Cs12KBaI15 (Cc) was studied in ML-DFT-r2SCAN, where its bulk modulus equals 10 GPa. Within ML-r²SCAN+rVV10, Si at infinite dilution in Bi (No. 166) is found to have a heat of solution from its element of 1.2 eV. KFeBr₃ (Pnma) (at 300 K) was studied in ML-r²SCAN+U, where its isotopically pure lattice thermal conductivity equals 0.9 W/(m K). Within ML-DFT-r2SCAN, a crystalline Ti$_3$Os gate electrode on HfO$_2$ (remark: a learned potential made the glass) is found to have a unrelaxed work of separation of 4.3 J/m². orthorhombic BaSiO$_3$(001) on a cubic Rb$_2$Se(111) substrate was studied in ML-r²SCAN+rVV10 with HSE06 band edges, where its valence offset (film less substrate) equals -2.2 eV. ScAgGa$_6$ (No. 65) was studied in ML-DFT-r2SCAN, where its bulk modulus equals 76 GPa. A neutral vacant nitrogen site in La$_8$AlGa$_2$Se$_6$N$_7$ (No. 2) (in the nitrogen-rich limit) was studied in ML-r²SCAN+rVV10, where its formation energy equals 2.7 eV. Ta in Al at 750 K was studied in ML-DFT-r2SCAN, where its free energy of segregation to grain boundaries equals -0.3 eV. Within ML-r²SCAN+rVV10 with HSE06 band edges, the ZrS$_3$ monolayer/Au(100) interface (remark: this method failed a lab check) is found to have an electron barrier of 0.2 eV. Within ML-HSE06 + SOC, a Ge/In$_{0.3125}$Al$_{0.6875}$As$_{0.375}$P$_{0.625}$ heterostructure, (001) orientation, at the in-plane lattice constant of Si$_{0.25}$Ge$_{0.75}$ (remark: this method failed a lab check) is found to have a hole barrier from the first layer into the second of 1.2 eV. ThSn$_2$O$_6$ (No. 12) was studied in ML-DFT-r2SCAN, where its hole mass equals 2.3 m_e. Within ML-RPBE, the (0001) surface of Mg$_3$Ir$_2$Ga$_6$ (No. 164) is found to have an adsorption energy of N by RPBE of 0.4 eV. La2Cl5 (P21/m) was studied in ML-r²SCAN+rVV10, where its hole mass equals 9 m_e. Y$_{53}$Ca$_{47}$ metallic glass was studied in ML-DFT-r2SCAN (remark: a learned potential made the glass), where its formation energy equals 0.1 eV/atom. The (11$\bar{2}$0) surface of Ca$_3$Se$_2$S (No. 156) was studied in ML-r²SCAN+rVV10, where its ionization potential equals 5.1 eV. Within ML-DFT-r2SCAN, Nd$_2$MgIr$_2$ (No. 71) is found to have a plasma frequency of 3.7 eV. In0.875Ga0.125As/GaAs0.1875Sb0.8125 on In0.25Ga0.75As(001) was studied in ML-HSE06 + SOC (remark: this method failed a lab check), where its electron barrier from the first layer into the second equals 0.9 eV. Within ML-DFT-r2SCAN, Ho$_2$FeGe$_2$ (No. 12) is found to have a resistivity at 300 K of 127 μΩ cm. Within ML-DFT-r2SCAN, Nb at infinite dilution in Hf (No. 194) is found to have a heat of solution from its element of 0.6 eV. Nitrogen substituting for oxygen in Y$_2$GeO$_5$ (No. 15) was studied in an ML model of the study of a defect (r²SCAN, against HSE06's band edges) (remark: further charges may be stable), where its defect's formation energy in mid-gap, under the growth that favours it equals 2.6 eV. Within ML-DFT-r2SCAN, CaCuScSe$_3$ (No. 11) is found to have a predicted band gap of 0.6 eV. LiMg$_6$(P$_3$O$_{10}$)(P$_2$O$_7$)$_2$ (No. 11) was studied in ML-r²SCAN+U, where its hole mass equals 9 m_e. Within ML-DFT-r2SCAN, Y$_5$Ga$_5$Fe$_2$Ir$_4$Ru$_3$ (No. 12) is found to have a predicted band gap of 0.0 eV. Within ML-r²SCAN+rVV10, NaBO$_2$ (No. 5) is found to have a predicted band gap of 5.1 eV. Y0.5Bi0.5ScO3/SrHfO3 on PbHfO3(001) was studied in an ML model of a dielectric-dependent hybrid + SOC (remark: this method failed a lab check), where its hole barrier from the first layer into the second equals 1.2 eV. The (0001) surface of AgNO$_3$ (No. 167) (from the bulk band edges) was studied in ML-DFT-HSE06, where its ionization potential equals 7.3 eV. Within ML-DFT-r2SCAN, CdTe2 (P21/m) is found to have a resistivity at 300 K of 101 μΩ cm. CaF$_2$(110) (fluorite structure) with a Sn(100) overlayer was studied in ML-r²SCAN+rVV10 with HSE06 band edges, where its electron barrier equals 4.4 eV. monolayer WS2 on Cd(10-10) was studied in ML-r²SCAN+rVV10 with HSE06 band edges (remark: this method failed a lab check), where its electron barrier equals 0.5 eV. ordered In$_{0.2}$Ga$_{0.8}$As (No. 4) was studied in ML-r²SCAN+rVV10, where its predicted band gap equals 0.8 eV. Within ML-r²SCAN+rVV10, Cs2KGdBr6 (Fm-3m) is found to have a hole mass of 2.4 m_e. Sr$_9$Li$_2$Te$_4$O$_6$ (No. 59) was studied in ML-DFT-r2SCAN, where its formation energy equals -2.5 eV per atom.